Crystal & Symmetry & Case & Functional & VBM depth below vacuum [eV] \\
\hline
(11$\bar{2}$0) SrBe$_{3}$O$_{4}$ surface & #190 & from the bulk band edges & ML-r²SCAN & 5.69 \\
(1 0 0) Mn$_{2}$V$_{3}$O$_{8}$ surface & #212 & from the bulk band edges & ML-HSE & 5.79 \\
(0 1 $\bar{1}$) Ba$_{5}$Zr$_{3}$TiSO$_{16}$ surface & #2 & from the bulk band edges & ML-HSE & 5.97 \\
(0001) CaAl$_{2}$O(BO$_{3}$)$_{2}$ surface & #167 & from the bulk band edges & ML-HSE & 5.91 \\
(0 4 1) AgCu$_{3}$O$_{2}$ surface & #64 & from the bulk band edges & ML-r2SCAN+U & 5.21 \\
(2 1 1) CrN surface & #71 & from the bulk band edges & ML-r²SCAN & 4.75 \\
(0001) Sr$_{3}$LaRu$_{2}$O$_{9}$ surface & #194 & from the bulk band edges & ML-r²SCAN & 2.09 \\
(0 1 0) K$_{4}$La$_{2}$O$_{5}$ surface & #14 & from the bulk band edges & ML-r2SCAN+U & 2.97 \\
(1 0 1) K$_{2}$LiAlAs$_{2}$ surface & #72 & from the bulk band edges & ML-r²SCAN & 3.61 \\
(0 1 0) MgSnSbP surface & #9 & from the bulk band edges & ML-HSE & 5.19 \\
(0 0 1) YFe$_{3}$O$_{6}$ surface & #11 & from the bulk band edges & ML-HSE & 6.84 \\
(1 1 0) Li$_{3}$NbO$_{3}$ surface & #31 & from the bulk band edges & ML-HSE & 2.87 \\